Every entry in this file is a machine-learned estimate of what the listed functional would return, not a calculated or measured result. Some random noise has been added.

Modelling the Li_i defect trapped by a vacancy decorated with four S on adjacent substitutional sites in diamond-cubic Ge (Fd-3m, #227) (remark: all defects neutral) with estimated HSE06 hybrid DFT, one finds that the interstitial-to-cluster binding energy is 1.6 eV.
The estimated HSE06 hybrid DFT value of the vacancy-dopant cluster binding energy (amount by which the neutral cluster lies below all its isolated neutral parts) for a vacant site bordered by two N and one Se in substitutional positions in diamond-cubic Ge (Fd$\bar{3}$m, No. 227) is 5.8 eV.
What does estimated HSE06 hybrid DFT give for the pair binding energy for neutral pair from neutral constituents (positive = bound) of the zirconium-aluminum pair (Zr_Si–Al_Si) in diamond cubic silicon? 0.57 eV.
Result for a complex of one vacancy and two Te and two Sn on adjoining lattice sites in diamond-cubic germanium (#227), estimated HSE06 hybrid DFT level, total binding energy (energy released on assembling the neutral cluster from isolated neutral defects): about 5.5 eV.
Estimated HSE06 hybrid DFT predicts the Eb (energy released on pairing) for neutral defects for the Na-S pair (Naᵢ–S_{Ge}) in zinc-blende Si₀.₅Ge₀.₅ (F-43m, no. 216, alloy in an ordered configuration) to be 0.2 eV.
The estimated HSE06 hybrid DFT binding energy (positive if they attract) (between neutral defects) for a zinc substitutional adjacent to an iron substitutional in α-Ge is about 0.21 eV.
For a single zinc interstitial held at a vacancy decorated with four Bi on adjacent substitutional sites in diamond cubic Si (Fd-3m), the estimated HSE06 hybrid DFT interstitial binding energy (relative to the existing neutral cluster and a distant neutral interstitial, positive if bound) is 2.0 eV.
System: Nb on the Ge site paired with Au on the Si site (Nb_Ge–Au_Si) in zinc-blende SiGe (an ordered alloy); functional: estimated HSE06 hybrid DFT; binding energy of the complex (neutral defects, > 0 is attractive): 1.7 eV.
At the estimated HSE06 hybrid DFT level, the E_bind (neutral pair from neutral constituents, positive means attraction) for a copper–beryllium defect pair (Cu_Ge–Be_Ge) in germanium is 0.4 eV.
Estimated HSE06 hybrid DFT predicts the pairing energy (positive if bound) for neutral defects for a Fe–Sc defect pair (Fe<sub>i</sub>–Sc<sub>i</sub>) in diamond cubic silicon to be 1.6 eV.
Q: What is the estimated HSE06 hybrid DFT incremental interstitial binding energy for the defect in elemental silicon (Si) made by adding nitrogen at an interstitial site to a vacant site bordered by four Sn in substitutional positions (remark: all defects neutral)? A: about 2.3 eV.
Note on a Zn–Mn defect pair (Zn_Ge–Mn_Ge) in Ge: pair binding energy for neutral pair from neutral constituents (positive = bound) with estimated HSE06 hybrid DFT is 0.2 eV.
